Wherever a method is named below, the value is a machine-learned estimate of what it would give, not a calculation or measurement. Some random noise has been added.

Entry for a ruthenium–calcium defect pair (Ru_{i}–Ca_{Si}) in zinc-blende Si0.5Ge0.5 (an ordered alloy): surrogate HSE pair binding energy (energy released on pairing) for neutral defects = about 2.2 eV.
For a copper–selenium defect pair (Cu_Ge–Se_Ge) in α-germanium, the complex binding energy for neutral defects (isolated defects minus complex) at the surrogate HSE level of theory is about 1.95 eV.
The incremental binding energy (separate cluster and interstitial minus the combined complex, all neutral) for interstitial Co held at a dopant-vacancy complex of composition As2V in diamond cubic Si, according to surrogate HSE, is 3.08 eV.
With the surrogate HSE functional, the complex binding energy (positive means attraction) for neutral defects for the In_Ge-O_Ge complex in zincblende Si0.5Ge0.5 (compositionally ordered alloy) works out to about 1.4 eV.
System: Sn on Ge's site next to interstitial Au in zinc-blende SiGe (F-43m, an ordered alloy); functional: surrogate HSE; pairing energy for neutral pair from neutral constituents (energy cost of separating the pair): 0.07 eV.
We report the surrogate HSE Eb (neutral pair from neutral constituents, positive if bound) for P on Ge's site next to Se on Ge's site in zinc-blende SiGe (F-43m, an ordered alloy) as about 0.18 eV.
For the complex formed when the Ta interstitial joins the Ge4V complex in diamond cubic Si, the surrogate HSE trapping energy (energy released when the neutral cluster binds one more neutral interstitial) is about 2.6 eV.
Within surrogate HSE, the binding energy (positive if they attract) (between neutral defects) for substitutional nickel adjacent to substitutional bismuth (NiGe–BiGe) in diamond-cubic Ge comes to 1.6 eV.
Result for the silver interstitial paired with the zinc interstitial in elemental silicon-I, surrogate HSE level, binding energy (positive if they attract) (between neutral defects): 0.6 eV.
Surrogate HSE puts the pairing energy (neutral defects, positive = bound) for a boron–ruthenium defect pair (B(Ge)–Ruᵢ) in zinc blende GeSi (ordered mixed crystal) at about 1.39 eV.
The interstitial detachment energy (cost of moving the added interstitial far from the cluster, all species neutral) for the complex formed when an interstitial W atom joins the vacancy-dopant cluster S4V in α-Ge, according to surrogate HSE, is 2.62 eV.
According to surrogate HSE, the neutral-interstitial binding energy for Ge containing Hf at an interstitial site attached to a vacancy with one S on neighbouring lattice sites equals about 3.45 eV.
